Approximate values: calculated results with some random noise added.

Estimated E$_{v}$(In$_{0.5}$Al$_{0.5}$As$_{0.625}$Sb$_{0.375}$) - E$_{v}$(In$_{0.25}$Al$_{0.3125}$Ga$_{0.4375}$As) for the In$_{0.5}$Al$_{0.5}$As$_{0.625}$Sb$_{0.375}$–In$_{0.25}$Al$_{0.3125}$Ga$_{0.4375}$As heterointerface, pseudomorphic on InP(001) (approximate HSE06 with spin–orbit coupling): about 0.41 eV.
Here the segregation energy E$_{seg}$ from the In$_{0.5}$Al$_{0.5}$As interior for Si substituting for Al, Ga or In at the In$_{0.5}$Al$_{0.5}$As/In$_{0.5}$Ga$_{0.5}$As(001) interface (at a coverage of 0.72 × 10¹⁴ atoms cm⁻²) is given by approximate r²SCAN as about -0.3 eV.
In the case of the copper(100) [Fm$\bar{3}$m]/AgIn$_{5}$Se$_{8}$(001) [P$\bar{4}$2m] interface (remark: this method failed a lab check: a barrier's change between two metals on one substrate), the φ$_{Bn}$ from approximate r²SCAN+rVV10 with HSE06 band edges is -0.1 eV.
The E$_{v}$(BaTe$_{2}$) - E$_{v}$(NaBr) for sodium bromide (110) [Fm$\bar{3}$m] with a barium ditelluride (101) [I4/mcm] overlayer, according to approximate r²SCAN+rVV10 with HSE06 band edges, is 2.6 eV.
According to approximate r²SCAN, the binding energy E$_{b}$ (isolated defects minus complex) for (Mg$_\text{Hf}$-N$_\text{O}$)$^{••}$ from Mg$_\text{Hf}$′′ + N$_\text{O}^{••••}$ for a Mg atom occupying a Hf lattice site paired with a N atom occupying an O lattice site in HfZrO$_{4}$ (hafnium zirconate) (#7, alloy in an ordered configuration) equals 3.39 eV.
Approximate r²SCAN | Br_i at the Si$_{0.5}$Ge$_{0.5}$/Si(111) heterointerface (at a coverage of 1.95 × 10¹⁴ atoms cm⁻²) (remark: another sort of site lies lower; the alloy is an ordered stand-in) | segregation energy E$_{seg}$ from the Si$_{0.5}$Ge$_{0.5}$ interior | about -0.02 eV
Note that the approximate HSE06 binding energy E$_{b}$ (isolated defects minus complex) for Fermi level at the host's own trapped hole's level for a Mg atom occupying a Ga lattice site paired with a Si atom occupying a Ga lattice site in beta-gallium sesquioxide is -0.12 eV.
Note that the approximate HSE06 binding energy E$_{b}$ (isolated defects minus complex) for Fermi energy at mid-gap for a Sc atom occupying a Mg lattice site paired with a Ti atom occupying a Mg lattice site in B1 magnesium monoxide is about -0.42 eV.
